crystal	space group	case	theory	effective mass of electrons [m₀]
Mn2Sn2Bi3SbS12	P1	-	ML-r²SCAN+rVV10	1.20
KAlTaO3F3	I212121	-	ML-r2SCAN	4.4
Fr2Hg2PoSe	Ccc2	-	ML-r²SCAN+rVV10	0.214
Zr3Rh3Sb4	I-43d	-	ML-r2SCAN	0.94
Na2AgAsS4	I-42m	-	ML-r2SCAN	0.61
RhIBr2	C2/m	-	ML-r²SCAN+rVV10	1.29
Bi2MnHfO6	R3	-	ML-r²SCAN+U	0.71
CsMg5Fe3H23	Cm	-	ML-r2SCAN	2.11
ScSb5O14	P-1	carriers: electrons	ML-HSE06 with spin-orbit coupling where it matters, over all directions	0.33
Y2MoO6	P212121	-	ML-r2SCAN	10.7
GeTeS	P21/c	-	ML-r²SCAN+rVV10	0.68
Mn9I2O9F7	Pc	-	ML-r²SCAN+U	5.1
Na2HgSnSeS3	Cm	-	ML-r²SCAN+rVV10	0.262
LiCl	Fm-3m	-	ML-r²SCAN+rVV10	0.49
Mg2ZnS3	Cmc21	-	ML-r²SCAN+rVV10	0.258
Cs4Ti5O12	P-3m1	-	ML-r2SCAN	4.2
TiTaBO6	Imm2	-	ML-r2SCAN	2.29
Rb2CsI3	Pnma	-	ML-r²SCAN+rVV10	0.35
Sr2Al2Se5	C2/c	-	ML-r2SCAN	0.41
CeVI6	P-31m	-	ML-r²SCAN+U+rVV10	18.6
TlCd2F5	P42/nbc	-	ML-r2SCAN	0.61
Gd2CoFeO6	P21/c	-	ML-r²SCAN+U	3.0
Ta(CN2)N	C2/m	-	ML-r²SCAN+rVV10	0.83
MnTe2O5	Pbcn	-	ML-r²SCAN+U	1.06